| formula | theory | remark | result |
|---|---|---|---|
| CdTe/ZnSe0.5Te0.5 on Hg0.25Zn0.75Te(001) | ML-HSE06+SOC | this method failed a lab check | VBO (CdTe − ZnSe0.5Te0.5) 0.28 eV |
| Al0.125Ga0.875As0.75Sb0.25/Al0.125Ga0.875As0.5625Sb0.4375 heterostructure, coherently strained to (110)-oriented ZnS0.4Te0.6 | ML-HSE06+SOC | this method failed a lab check | VBO (Al0.125Ga0.875As0.75Sb0.25 − Al0.125Ga0.875As0.5625Sb0.4375) -0.17 eV |
| Zn0.1875Mg0.8125Se0.6875Te0.3125/ZnxMg1−xSe (x = 0.0625) heterostructure, coherently strained to (001)-oriented Hg0.6875Zn0.3125Se | ML-HSE06+SOC | this method failed a lab check | VBO (Zn0.1875Mg0.8125Se0.6875Te0.3125 − Zn0.0625Mg0.9375Se) 0.75 eV |
| GaAs1−xSbx (x = 0.5)/InxAl1−xAs (x = 0.375) heterostructure, coherently strained to (001)-oriented GaAs | ML-HSE06+SOC | this method failed a lab check | VBO (GaAs0.5Sb0.5 − In0.375Al0.625As) 0.85 eV |
| ZnxCd1−xSe (x = 0.5625)/Al0.5Ga0.5As0.25Sb0.75 heterostructure, coherently strained to (001)-oriented AlSb | ML-HSE06+SOC | this method failed a lab check | VBO (Zn0.5625Cd0.4375Se − Al0.5Ga0.5As0.25Sb0.75) -1.04 eV |
| AlxGa1−xAs (x = 0.25)/GaAs heterostructure, coherently strained to (001)-oriented Si0.5625Ge0.4375 | ML-HSE06+SOC | this method failed a lab check | VBO (Al0.25Ga0.75As − GaAs) -0.14 eV |
| InAs1−xSbx (x = 0.125)/In0.1875Al0.3125Ga0.5Sb heterostructure, coherently strained to (001)-oriented In0.125Al0.875Sb | ML-HSE06+SOC | this method failed a lab check | VBO (InAs0.875Sb0.125 − In0.1875Al0.3125Ga0.5Sb) -0.28 eV |
| In0.4375Al0.5625P0.1875Sb0.8125/GaAs1−xSbx (x = 0.8125) heterostructure, coherently strained to (001)-oriented GaSb | ML-HSE06+SOC | this method failed a lab check | VBO (In0.4375Al0.5625P0.1875Sb0.8125 − GaAs0.1875Sb0.8125) -0.26 eV |
| InxAl1−xP (x = 0.625)/InxGa1−xP (x = 0.375) heterostructure, coherently strained to (001)-oriented GaAs | ML-HSE06+SOC | this method failed a lab check | VBO (In0.625Al0.375P − In0.375Ga0.625P) -0.17 eV |
| Si1−xGex (x = 0.90625)/In0.125Al0.875As0.9375Sb0.0625 heterostructure, coherently strained to (001)-oriented GaAs | ML-HSE06+SOC | this method failed a lab check | VBO (Si0.09375Ge0.90625 − In0.125Al0.875As0.9375Sb0.0625) 0.85 eV |
| In0.1875Al0.3125Ga0.5As/GaP heterostructure, coherently strained to (001)-oriented GaAs | ML-HSE06+SOC | this method failed a lab check | VBO (In0.1875Al0.3125Ga0.5As − GaP) 0.19 eV |
| Ge/Si0.6875Ge0.28125Sn0.03125 on Ge(110) | ML-HSE06+SOC | this method failed a lab check | VBO (Ge − Si0.6875Ge0.28125Sn0.03125) 0.39 eV |
| In0.5Al0.125Ga0.375As/In0.125Ga0.875As0.6875Sb0.3125 on GaAs(001) | ML-HSE06+SOC | this method failed a lab check | VBO (In0.5Al0.125Ga0.375As − In0.125Ga0.875As0.6875Sb0.3125) -0.42 eV |
| In0.875Ga0.125As/AlAs0.3125Sb0.6875 on In0.125Al0.875Sb(001) | ML-HSE06+SOC | this method failed a lab check | VBO (In0.875Ga0.125As − AlAs0.3125Sb0.6875) -0.01 eV |
| Al0.1875Ga0.8125As0.875P0.125/AlAs1−xPx (x = 0.9375) heterostructure, coherently strained to (001)-oriented GaAs | ML-HSE06+SOC | this method failed a lab check | VBO (Al0.1875Ga0.8125As0.875P0.125 − AlAs0.0625P0.9375) 0.74 eV |
| GaAs1−xPx (x = 0.0625)/InAs heterostructure, coherently strained to (001)-oriented GaAs | ML-HSE06+SOC | this method failed a lab check | VBO (GaAs0.9375P0.0625 − InAs) -0.37 eV |